Calculated results with some random noise added

Crystal	System	Theory	Transition level above valence band (-2/-3) [eV]
polar orthorhombic HfO2	Ti on Hf's site next to interstitial O	approximate HSE06	3.75